Predictions of a model fitted to DFT for real and hypothetical materials (not first-principles results)

## La₆NiIr₃ in P2₁/m, no. 11, (0 0 1) face
ML-r²SCAN results
surface energy: 0.7 J/m²

## zirconium in P6₃/mmc, no. 194, dilute Cu dopant
ML-r²SCAN results
solution energy relative to the elemental solute: 0.6 eV

## Gd₆Au₂S in Fm3̄m, no. 225
ML-GGA-PBEsol results
bulk modulus: 62 GPa

## ScB2 on GaAs(110)
ML-r2SCAN with HSE06 band edges results
remark: this method failed a lab check
n-type barrier height: 0.5 eV